Estimated by a model fitted to DFT

KBiS$_2$ (10-14) (R-3m)/As$_2$Se$_3$ (010) (P2$_1$/c)
functional: surrogate r2SCAN+rVV10
work of separation: 0.4 J/m^2

ZrO$_2$ (110) (Pca2$_1$)/Lu$_2$O$_3$ (110) (Ia-3)
functional: surrogate r2SCAN+rVV10
work of separation: 3.1 J/m^2

TiTc (100) (Pm-3m)/DyH$_2$ (111) (Fm-3m)
functional: surrogate r2SCAN+rVV10
work of separation: 2.7 J/m^2

SrNb$_4$O$_6$ (001) (P4/mmm)/Cr$_2$AlC (10-10) (P6$_3$/mmc)
functional: surrogate r2SCAN+rVV10
work of separation: 1 J/m^2

Cmcm NiB(110) on Pn-3m Cu2O(110)
functional: surrogate r2SCAN+rVV10
remark: this method failed a lab check: work of separation
work of separation: 2.3 J/m^2

NiAl (111) (Pm-3m)/NiAs (10-10) (P6$_3$/mmc)
functional: surrogate r2SCAN+rVV10
work of separation: 2.6 J/m^2

I4/mcm Ba3TiS5(001) on I4/mmm BaO2(001)
functional: surrogate r2SCAN+rVV10
work of separation: 0.7 J/m^2

YMg (100) (Pm-3m)/MoO$_2$ (100) (P4$_2$/mnm)
functional: surrogate r2SCAN+rVV10
work of separation: 3.4 J/m^2

MoS$_2$ (0001) (P6$_3$/mmc)/K$_3$P (0001) (P6$_3$/mmc)
functional: surrogate r2SCAN+rVV10
work of separation: 0.5 J/m^2

W(110) on Re-ended ReB2(0001) (rhenium diboride structure)
functional: surrogate r2SCAN+rVV10
remark: this method has passed no lab check, and failed one on pairs that react
work of separation: 6.9 J/m^2

Sn (100) bonded to Ta$_3$N$_5$ (110)
functional: surrogate r2SCAN+rVV10
remark: this method failed its lab check
work of separation: 0.9 J/m^2

RbF (100) (Fm-3m)/TlErS$_2$ (0001) (R-3m)
functional: surrogate r2SCAN+rVV10
work of separation: 0.2 J/m^2

HfSi$_2$ (021) (Cmcm)/NiO (100) (Fm-3m)
functional: surrogate r2SCAN+rVV10
remark: this method failed a lab check: work of separation
work of separation: 1.1 J/m^2

In (001) (I4/mmm)/SrNb$_4$O$_6$ (001) (P4/mmm)
functional: surrogate r2SCAN+rVV10
work of separation: 0.9 J/m^2

Ta$_3$S$_2$ (010) (Aem2)/Cu (111) (Fm-3m)
functional: surrogate r2SCAN+rVV10
work of separation: 1 J/m^2

I41/amd MoB(001) on Pm-3m LaPd3(100)
functional: surrogate r2SCAN+rVV10
work of separation: 3.5 J/m^2